Formula  Space group  System  Functional  Remark  (0/+1) thermodynamic transition level above the valence band edge [eV]
indium arsenide (InAs)  F4̄3m  W dopant on an As site (W_As)  ML-r²SCAN+rVV10 with HSE06 band edges  further charges may be stable  0.22